Approximate values from a learned model for real and hypothetical materials (not simulated directly)

We ran ML-r2SCAN+rVV10 on a-Si₁₈.₄Zr₁₀.₉Al₄.₈O₆₅.₉ (remark: a learned potential made the glass) and found that its density is 3.3 g/cm³.
When MnPdAgSiO₄ (Pc, No. 7) is calculated with ML-HSE, the estimated band gap is 0.8 eV.
We ran ML-r²SCAN on Nb3Ni (Immm) and found that its energy of formation is 0.0 eV per atom.
We ran ML-r2SCAN+rVV10 on the (101̄1) face of thallium gallium telluride (R3̄m, No. 166) (from the bulk band edges) and found that its ionization potential is 4.5 eV.
We ran ML-r2SCAN+rVV10 on a-GeN (atomic ratio Ge:N = 65:35, ρ = 2.659 g/cm³) (remark: a learned potential made the glass) and found that its Young's modulus is 142 GPa.
We ran ML-r2SCAN+rVV10 with HSE06 band edges on an Ag dopant on a Cd site (AgCd) in HgCd₂MgTe₄ (I4̄, No. 82) (remark: further charges may be stable) and found that its transition level above valence band (0/-1) is 0.2 eV.
We ran ML-r²SCAN on crystalline NbYC2 on amorphous HfSiO4 with 7 O/nm² between them (remark: a learned potential made the glass) and found that its unrelaxed work of separation is 1.7 J/m².
When NbIr/AlSb(001) is calculated with ML-r²SCAN, the interface energy is 0.7 J/m².
When AlZn₂LiTe₄ (I4̄2m, No. 121) is calculated with ML-HSE, the estimated band gap is 2.7 eV.
When a Li dopant on a Ca site (Li_Ca) in calcium orthovanadate (C2/c, No. 15) is calculated with ML-DD-RSH-CAM (remark: further charges may be stable), the transition level above valence band (0/-1) is 2.1 eV.
We ran ML-r2SCAN, quasi-harmonic to first order on Li3Ga15H2 (P63/mmc) and found that its mean linear thermal expansion at 300 K by r2SCAN is 21 10⁻⁶/K.
We ran ML-r²SCAN on Mn₈Ca₈O₂₁ (Pmc2₁, No. 26) and found that its bulk modulus is 143 GPa.